Machine-learning estimates, not calculations

Task: estimate the ML-estimated HSE06 result for the Na_Hf-Li_i pair in monoclinic HfO2.
Answer: binding energy (positive if they attract) (between neutral defects) 5.39 eV

Task: estimate the ML-estimated HSE06 result for I replacing an O atom paired with Sc in place of one In atom in bixbyite In2O3.
Answer: binding energy (positive if they attract) (between neutral defects) 0.26 eV

Task: estimate the ML-estimated HSE06 result for the Li_i defect directly beside the Cu interstitial in α-quartz SiO2.
Answer: neutral binding energy 4.14 eV

Q: What does surrogate HSE06 give for Li replacing a Ga atom next to Re on the Ga site in wurtzite GaN?
A: The binding energy (Fermi level at the valence band's top) is 1.27 eV.

Q: What does ML-HSE06 give for interstitial Li beside Be replacing a Ga atom in zinc-blende GaSb?
A: The binding energy (attraction positive) for Be_Ga(-1) + Li_i(+1) → Be_Ga–Li_i(0) is 0.26 eV.

Task: estimate the ML-predicted HSE06 result for a single I atom replacing O directly beside a single Cu atom replacing Ti in rutile TiO2.
Answer: complex binding energy, Cu_Ti(-2) + I_O(+1) → Cu_Ti–I_O(-1) 0.9 eV

Q: What does ML-predicted HSE06 give for an interstitial Cl atom with Li on the Al sublattice as its nearest neighbour in wurtzite AlN?
A: The binding energy (positive if they attract) (between neutral defects) is 4.19 eV.

Q: What does estimated HSE06 give for the H_i-N_i pair in monoclinic ZrO2 in P21/c?
A: The fixed-charge binding energy for H_i(+1) + N_i(-1) → H_i–N_i(0) is 1.02 eV.